Estimated by a model fitted to DFT

Within ML-estimated r2SCAN+rVV10, the cubic Mo (110)/cubic YNi2 (110) interface is found to have a work of separation of 4.29 J/m².